Formula, Theory, Remark, Mass density ρm [g/cm3]
amorphous Al50Ga50 oxynitride with 27% N, ML-r2SCAN+rVV10, a learned potential made the glass, 4.20
Ge36Te16Se48 glass, ML-r2SCAN+rVV10, a learned potential made the glass, 4.59
Al49Te14Se37 glass, ML-r2SCAN+rVV10, a learned potential made the glass, 3.95
amorphous Mo76Ca24 oxynitride with 52% N, ML-r2SCAN+rVV10, a learned potential made the glass, 5.14
55In2O3·31SiO2·14ZnO glass, ML-r2SCAN+rVV10, a learned potential made the glass, 5.92
amorphous Fe93Ge7 oxide, ML-r2SCAN+rVV10, a learned potential made the glass, 5.12
Sc35Ir29P36 glass, ML-r2SCAN, a learned potential made the glass, 7.99
In9Ge34Te57 glass, ML-r2SCAN+rVV10, a learned potential made the glass, 5.57
Zr51Ti18Si31 glass, ML-r2SCAN, a learned potential made the glass, 5.52
41.2HfO2·41.2SiO2·17.6Al2O3 glass, ML-r2SCAN+rVV10, a learned potential made the glass, 5.13
70.5HfO2·13.6Y2O3·15.9SiO2 glass, ML-r2SCAN+rVV10, a learned potential made the glass, 7.54
amorphous Si62Bi21Ni17 oxide, ML-r2SCAN+rVV10, a learned potential made the glass, 4.14
amorphous P80Si20 oxide, ML-r2SCAN+rVV10, a learned potential made the glass, 2.50
Si0.77La0.23O1.442N0.295 glass, ML-r2SCAN+rVV10, a learned potential made the glass, 3.56
65.8SiO2·19.5Al2O3·14.8P2O5 glass, ML-r2SCAN+rVV10, a learned potential made the glass, 2.35
In9Te3Se88 glass, ML-r2SCAN+rVV10, a learned potential made the glass, 4.56
Fe74Co15B11 glass, ML-r2SCAN, a learned potential made the glass, 7.66
67SiO2·33WO3 glass, ML-r2SCAN+rVV10, a learned potential made the glass, 3.54
Ta74Cu22Al4 glass, ML-r2SCAN, a learned potential made the glass, 14.77
Si0.85Li0.06La0.05Bi0.04O1.311N0.37 glass, ML-r2SCAN+rVV10, a learned potential made the glass, 2.95
amorphous Hf35Al16Sb6Se43, ML-r2SCAN+rVV10, a learned potential made the glass, 8.26
68.1Ta2O5·31.9ZrO2 glass, ML-r2SCAN+rVV10, a learned potential made the glass, 7.25
73.4PbO·19La2O3·7.6Ta2O5 glass, ML-r2SCAN+rVV10, a learned potential made the glass, 7.62
60.4MgO·14.5Al2O3·11.3La2O3·13.8SrO glass, ML-r2SCAN+rVV10, a learned potential made the glass, 4.03
Te3Se68S29 glass, ML-r2SCAN+rVV10, a learned potential made the glass, 3.65
48.1SnO2·23.5Al2O3·28.4SiO2 glass, ML-r2SCAN+rVV10, a learned potential made the glass, 4.44
(In2O3)0.84(Ga2O3)0.09(Lu2O3)0.07 glass, ML-r2SCAN+rVV10, a learned potential made the glass, 6.96
72SiO2·28ZnO glass, ML-r2SCAN+rVV10, a learned potential made the glass, 2.82
Si0.79B0.21O0.987N0.605 glass, ML-r2SCAN+rVV10, a learned potential made the glass, 2.44
38.9Bi2O3·61.1ZrO2 glass, ML-r2SCAN+rVV10, a learned potential made the glass, 7.24
amorphous Ti53B47 oxide, ML-r2SCAN+rVV10, a learned potential made the glass, 3.06
81SiO2·11BaO·8ZrO2 glass, ML-r2SCAN+rVV10, a learned potential made the glass, 2.87